Machine-learning estimates, not calculations

At the ML-estimated r²SCAN level, bromine hopping between interstitial positions in zinc-blende boron monoarsenide (singly positive) shows a migration barrier of 1.82 eV.